Surrogate-model predictions for real and hypothetical materials.

## molybdenum phosphide [I4₁md, no. 109]
ML-r2SCAN results
room-temperature resistivity: 28.9 μΩ·cm

## Hf₄PdZn₂Al [R-3m, no. 166]
ML-r2SCAN results
shear modulus of elasticity: 38.7 GPa

## Si(111)/HfMo₂ interface, with Pd segregation
ML-r2SCAN with HSE06 band edges results
remark: this method failed a lab check
electron Schottky barrier: 0.43 eV

## Sm7Sc8OsO16 [R3m]
ML-r2SCAN results
remark: 4f levels left out
estimated band-gap energy: 0.00 eV

## CdZnSeS [R3m]
ML-r2SCAN+rVV10 results
isotope-pure κph at T = 300 K, averaged over directions (BTE, r2SCAN): 8.2 W/(m K)

## calcium orthogermanate [P2/c, no. 13]
ML-r2SCAN results
r2SCAN electronic dielectric constant: 3.21

## RbAgSnBi₂ [I4mm, no. 107]
ML-r2SCAN results
plasma energy: 4.33 eV

## Na2PdS2 [Cmc21]
ML-HSE06, on the structure from r2SCAN+rVV10 results
HSE06 electronic dielectric constant: 5.66

## TaO₂(100)/Sc₂O₃(110)
ML-r2SCAN+rVV10 with HSE06 band edges results
remark: this method failed a lab check
electron Schottky barrier: 1.44 eV

## ZnCo3Sn2 [P6mm]
ML-r2SCAN results
E_form: 0.09 eV per atom

## TiZn3 on Si(111), with segregated Sb
ML-r2SCAN with HSE06 band edges results
remark: this method failed a lab check
electron Schottky barrier: 0.27 eV

## antimony nitride [I4₁md, no. 109]
ML-r2SCAN results
electronic contribution to the dielectric constant: 11.7

## RbLaO₂(10-14) covered by Ge₂Sb₂Te₅(0001)
ML-r2SCAN+rVV10 with HSE06 band edges results
VBM of Ge₂Sb₂Te₅ relative to RbLaO₂: 0.73 eV

## In₃₁RuTe₁₆S₃₂ [Cm, no. 8], Ru vacancy, at the defect's most favorable μ limit
ML-r2SCAN+rVV10 with HSE06 band edges results
remark: further charges may be stable
formation energy for EF in the middle of the band gap: 1.19 eV

## amorphous Ta–B–P (5 at.% Ta, 20 at.% B and 75 at.% P)
ML-r2SCAN results
remark: a learned potential made the glass
ΔE_form: -0.10 eV per atom

## monolayer BiOI in contact with Sn(101)
ML-r2SCAN+rVV10 results
unrelaxed W_sep: 0.27 J m-2